# Neural-network predictions for materials that may not exist (not simulated directly)

Q: What does ML-DFT (r2SCAN) give for monoclinic Li₅NbO₅ in C2/m?
A: The m_h is 2.15 m0.

Task: estimate the ML-hybrid DFT (HSE06) result for glassy Ge₁₈Sb₁₂Se₇₀ (at.%) (remark: a learned potential made the glass).
Answer: estimated E_g (without band tails) 2.17 eV

Q: What does ML-hybrid DFT (HSE06) give for BaTcF6 in P-1?
A: The estimated bandgap energy is 4.20 eV.

Q: What does ML-r²SCAN+U give for monoclinic Ca₂Cr₈Sb₂As₆O₃₇ in Cc?
A: The m_h is 12.2 m0.

Q: What does ML-HSE06 + SOC give for an InAsP (P content 93.75%)/In₀.₇₅Ga₀.₂₅As₀.₃₇₅P₀.₆₂₅ heterostructure, (001) orientation, at the in-plane lattice constant of InAs₀.₅P₀.₅ (remark: this method failed a lab check)?
A: The conduction band step from the first layer to the second layer is -0.12 eV.

Q: What does ML-r²SCAN with hybrid band edges give for the 4H-SiC–amorphous Zr₀.₉Ga₀.₁O₁.₉₅ interface (remark: a learned potential made the glass; this method failed a lab check)?
A: The conduction-band offset ΔE_c (insulator minus the semiconductor) is 0.37 eV.

Q: What does ML-DFT (r2SCAN) give for the crystalline AlW–amorphous ZrO₂ interface, with 4.5 interfacial O atoms per nm² (remark: a learned potential made the glass)?
A: The unrelaxed work of separation is 3.45 J m-2.

Q: What does ML-hybrid DFT (HSE06) give for Hf on La's site in LaSiBO5 in P31 (remark: further charges may be stable)?
A: The trap level E_t − E_v (0/-) is 6.26 eV.

Task: estimate the ML-hybrid DFT (HSE06) result for AgBa2Nb3O10 in I41/amd.
Answer: estimated bandgap energy 2.20 eV

Task: estimate the ML-DFT (r2SCAN) result for orthorhombic Cs₂Na₂Al₄Ga₆O₁₇ in Imma.
Answer: shear modulus of elasticity 51 GPa

Task: estimate the ML-r²SCAN+rVV10 result for triclinic PtO(SeO₄) in P1̄.
Answer: m_h 2.24 m0

Q: What does ML-RPBE give for the (103) surface of HfW3 in Immm?
A: The Cl adsorption energy (RPBE) is -2.16 eV.

Task: estimate the ML-DD-RSH-CAM result for a vacancy on the hydrogen sublattice (VH) in rhombohedral K₂NaGaH₆ in R3̄m (remark: further charges may be stable).
Answer: trap level E_t − E_v (+/0) 3.42 eV

Q: What does ML-r²SCAN, quasi-harmonic to first order give for cubic ScBe in Pm3̄m?
A: The r2SCAN-calculated average linear thermal expansivity at room temperature is 10.8 ppm/°C.

Q: What does ML-r²SCAN+rVV10 give for glassy Ge₇As₂₄Sb₁₂Te₅₇ (at.%) (remark: a learned potential made the glass)?
A: The formation energy E_f is 0.08 eV atom⁻¹.

Q: What does ML-hybrid DFT (HSE06) give for orthorhombic CsEr₂Ag₃Te₅ in Cmcm (remark: 4f levels left out)?
A: The estimated bandgap energy is 1.63 eV.